Crystal & Space group & Theory & Highest plasma frequency [eV] \\
\hline
ZrAl6Co4Si4Ir4 & Immm & ML-DFT (r2SCAN) & 4.28 \\
Y8La3P3S & R-3m & ML-DFT (r2SCAN) & 2.04 \\
monoclinic Ca3Ge4 & C2/m, monoclinic & ML-DFT (r2SCAN) & 3.46 \\
orthorhombic C8H6Br2As3Po6 & Cmcm, orthorhombic & ML-r²SCAN+rVV10 & 2.64 \\
Sb4MnAg2 & C2/m & ML-DFT (r2SCAN) & 4.69 \\
Zr2As2Te & P-3m1 & ML-r²SCAN+rVV10 & 2.76 \\
orthorhombic Al2Pt6Zn & Fmmm, orthorhombic & ML-DFT (r2SCAN) & 7.19 \\
rhombohedral NiPtCo2 & R3m, rhombohedral & ML-DFT (r2SCAN) & 6.84 \\
tetragonal BiSi4Se5 & I4, tetragonal & ML-r²SCAN+rVV10 & 3.42 \\
tetragonal In2TiPd2 & P4/mbm, tetragonal & ML-DFT (r2SCAN) & 3.24 \\
orthorhombic NpLuY2C4 & Cmmm, orthorhombic & ML-DFT (r2SCAN) & 2.42 \\
tetragonal Rh5FeP & P4/mmm, tetragonal & ML-DFT (r2SCAN) & 4.47 \\
TiGe & P63/mmc & ML-DFT (r2SCAN) & 2.57 \\
Er2Zr4Sn3Ir3 & C2/c & ML-DFT (r2SCAN) & 2.63 \\
rhombohedral Pd3Sc2Si2 & R3m, rhombohedral & ML-DFT (r2SCAN) & 3.47 \\
monoclinic Au2PdIn4 & Cm, monoclinic & ML-DFT (r2SCAN) & 6.76 \\
Ni4As3Pd8N6 & Pmmn & ML-r²SCAN+rVV10 & 3.36 \\
MgMn6Al & P-6m2 & ML-DFT (r2SCAN) & 2.53 \\
tetragonal In5IrCe & P4/mmm, tetragonal & ML-DFT (r2SCAN) & 3.92 \\
tetragonal CoYLa4 & P4/mmm, tetragonal & ML-DFT (r2SCAN) & 3.46 \\
tetragonal AuFe4Ti5 & P4/mmm, tetragonal & ML-DFT (r2SCAN) & 4.51 \\
monoclinic Ga2La6O & P21/c, monoclinic & ML-DFT (r2SCAN) & 1.58 \\
orthorhombic In3Fe2 & Cmcm, orthorhombic & ML-DFT (r2SCAN) & 4.24 \\
BaRhIn3 & Cmmm & ML-DFT (r2SCAN) & 3.73 \\